According to ML-r2SCAN+rVV10, triclinic P₅H₅V₂NaTe₄ (P1̄, no. 2) has a modulus of elasticity in shear of 9 GPa.

At the ML-r2SCAN+rVV10 level, a-Te₀.₅₇Nb₀.₃₇Ta₀.₀₆O₂.₂₁₅ (remark: a learned potential made the glass) shows an energy of formation of -1.9 eV/atom.

At the ML-r2SCAN level, rhombohedral Mg₁₅BAsS₁₅ (R3m, no. 160) (remark: without LO-TO splitting) shows a highest Γ-point phonon frequency of 518 cm^-1.

At the ML-HSE06 level, InGaRuF6 (C2) shows a predicted band gap of 2.9 eV.

According to ML-r2SCAN+rVV10 with HSE06 band edges, Cr(Ba) in hexagonal Ba₆Si₃Sb₂As₂N₄ (P6₃/mmc, no. 194) (at the allowed chemical potentials that minimize its formation energy) (remark: further charges may be stable) has a defect formation energy E^f for a mid-gap Fermi level of 2.3 eV.

According to ML-r2SCAN, ZrRu2 on GaSb(110) has a γ_int of 0.4 J/m^2.

According to ML-HSE06, La(Hg) in tetragonal MgHgTe₂ (I4̄2d, no. 122) (remark: further charges may be stable) has a (+1/0) charge transition level above the VBM of 1.6 eV.

According to ML-r2SCAN, triclinic CaAgAsO₄ (P1̄, no. 2) has a predicted band gap of 2.0 eV.

According to ML-r2SCAN, a triclinic NaAg₇Fe₇MoF₃₂(001) slab (P1, no. 1) has a surface energy of 0.4 J/m^2.

At the ML-r2SCAN level, a monazite-type PrVO₄(010) slab shows a surface energy of 0.6 J/m^2.

At the ML-r2SCAN+U level, monoclinic NH₅VTe₂O₇ (P2₁/m, no. 11) shows a predicted band gap of 2.1 eV.

At the ML-r2SCANh level, wurtz-stannite Cu₂HgSiSe₄ shows a static εr of 13.

At the ML-r2SCAN level, triclinic SrAlZnInSi₂Pt₂ (P1̄, no. 2) shows a predicted band gap of 0.0 eV.

At the ML-r2SCAN level, Cr3Ga on amorphous ZrO2 (remark: a learned potential made the glass) shows an unrelaxed work of separation of 1.7 J/m^2.

According to ML-r2SCAN, Pd dissolved in Al at 550 K has a ΔG_seg at grain boundaries of -0.4 eV.

At the ML-r2SCAN+rVV10 with HSE06 band edges level, monolayer Sb2Te3 on Os(0001) (remark: this method failed a lab check) shows an n-type Schottky barrier height of -0.2 eV.